Predictions of a model fitted to DFT for possibly hypothetical materials (not simulated directly):

Task: estimate the ML-HSE06 hybrid DFT result for C$_{17}$H$_{17}$NO$_{4}$Zn (C2).
Answer: predicted E$_{gap}$ 4.61 eV

Q: What does ML-HSE06 hybrid DFT give for Sr3SnTe4 (P4/mmm)?
A: The predicted E$_{gap}$ is 1.20 eV.

Q: What does ML-HSE06 hybrid DFT give for TiGa2B2O8 (P21)?
A: The predicted E$_{gap}$ is 4.67 eV.

Q: What does ML-HSE06 hybrid DFT give for Bi1 Cl3 F3 Yb1 (C2)?
A: The predicted E$_{gap}$ is 3.49 eV.